Estimated by a model fitted to DFT

## cubic Al (110)/rhombohedral PtCoO2 (0001) junction
ML-r²SCAN+rVV10 results
work of separation (WoS): 5.7 J/m^2

## tetragonal NbPd3 (112)/cubic Co3O4 (111) junction
ML-r²SCAN+rVV10 results
remark: this method failed a lab check: work of separation
work of separation (WoS): 3.1 J/m^2

## Mo-ended Mo3Si (110) covered by Cu (001)
ML-r²SCAN+rVV10 results
remark: this method has passed no lab check, and failed one on pairs that react
interfacial cleavage energy: 3.9 J/m^2

## VC (110) covered by Au (001)
ML-r²SCAN+rVV10 results
remark: this method has passed no lab check, and failed one on pairs that react
interfacial cleavage energy: 2.8 J/m^2

## tetragonal W5Si3 (100)/cubic NbO (100) junction
ML-r²SCAN+rVV10 results
work of separation (WoS): 3 J/m^2

## orthorhombic KO (010)/orthorhombic Rb2P3 (001) junction
ML-r²SCAN+rVV10 results
work of separation (WoS): 0.6 J/m^2

## P63/mmc Mg(0001) on Imm2 Cu2SnTe3(010)
ML-r²SCAN+rVV10 results
work of separation (WoS): 0.8 J/m^2

## Fd-3m Ca2Ta2O7(110) on R-3m RbSmO2(10-14)
ML-r²SCAN+rVV10 results
work of separation (WoS): 0.9 J/m^2

## tetragonal CoPt (001)/cubic TmIn3 (110) junction
ML-r²SCAN+rVV10 results
work of separation (WoS): 3.3 J/m^2

## cubic GeTe (100)/trigonal MgAl2C2 (0001) junction
ML-r²SCAN+rVV10 results
work of separation (WoS): 0.9 J/m^2

## Pm-3m Cu3Au(100) on P63/mmc NiSb(10-11)
ML-r²SCAN+rVV10 results
work of separation (WoS): 2.8 J/m^2

## P63/mmc Os(10-10) on P63/mmc Zr(10-10)
ML-r²SCAN+rVV10 results
work of separation (WoS): 5.7 J/m^2

## orthorhombic CaTi2O4 (001)/cubic RuSi (100) junction
ML-r²SCAN+rVV10 results
remark: this method failed a lab check: work of separation
work of separation (WoS): 2.1 J/m^2

## tetragonal TiAl (001)/monoclinic As2Te3 (001) junction
ML-r²SCAN+rVV10 results
remark: this method failed a lab check: work of separation
work of separation (WoS): 3.5 J/m^2

## Cmcm YSi(001) on P63/mmc InGaO3(11-20)
ML-r²SCAN+rVV10 results
remark: this method failed a lab check: work of separation
work of separation (WoS): 2.4 J/m^2

## hexagonal Pt2B (0001)/tetragonal Ba2Nb5O9 (001) junction
ML-r²SCAN+rVV10 results
work of separation (WoS): 2 J/m^2

## Pnma Co2Si(001) on Pnma Sr3GeO(100)
ML-r²SCAN+rVV10 results
remark: this method failed a lab check: work of separation
work of separation (WoS): 1.5 J/m^2

## orthorhombic V2C (010)/cubic Nb3Au (110) junction
ML-r²SCAN+rVV10 results
work of separation (WoS): 5.1 J/m^2

## orthorhombic CuTe (001)/orthorhombic ZrPtGe (100) junction
ML-r²SCAN+rVV10 results
work of separation (WoS): 2.3 J/m^2

## MoO2 (−101) covered by Ba (110)
ML-r²SCAN+rVV10 results
remark: this method has passed no lab check, and failed one on pairs that react
interfacial cleavage energy: 2.2 J/m^2

## triclinic Bi4O7 (010)/orthorhombic Rb2Se3 (110) junction
ML-r²SCAN+rVV10 results
work of separation (WoS): 0.7 J/m^2

## cubic Rh (100)/tetragonal BiOI (001) junction
ML-r²SCAN+rVV10 results
remark: this method failed a lab check: work of separation
work of separation (WoS): 1 J/m^2

## cubic NbIr3 (111)/orthorhombic YSi (010) junction
ML-r²SCAN+rVV10 results
work of separation (WoS): 3 J/m^2

## Ta2C (01−12) covered by Al (111)
ML-r²SCAN+rVV10 results
remark: this method has passed no lab check, and failed one on pairs that react
interfacial cleavage energy: 3.4 J/m^2

## cubic AgBr (100)/orthorhombic SrTa2O6 (100) junction
ML-r²SCAN+rVV10 results
work of separation (WoS): 0.5 J/m^2

## P4/nmm LaOBr(001) on R-3m RbYS2(0001)
ML-r²SCAN+rVV10 results
work of separation (WoS): 0.2 J/m^2

## cubic Ni (100)/hexagonal Cr2AlC (10-10) junction
ML-r²SCAN+rVV10 results
work of separation (WoS): 3 J/m^2

## Fd-3m ZrMo2(110) on Fm-3m Ir(100)
ML-r²SCAN+rVV10 results
work of separation (WoS): 5.9 J/m^2

## tetragonal CoPt (100)/tetragonal Y2BiO2 (103) junction
ML-r²SCAN+rVV10 results
work of separation (WoS): 2.2 J/m^2

## rhombohedral Ni3Se2 (10-11)/hexagonal AlTi4N3 (0001) junction
ML-r²SCAN+rVV10 results
work of separation (WoS): 3.7 J/m^2

## cubic Cu15Si4 (110)/cubic Ir (110) junction
ML-r²SCAN+rVV10 results
work of separation (WoS): 4.7 J/m^2

## tetragonal Sn (110)/cubic AlSb (111)B junction
ML-r²SCAN+rVV10 results
remark: this method failed a lab check: work of separation
work of separation (WoS): 1 J/m^2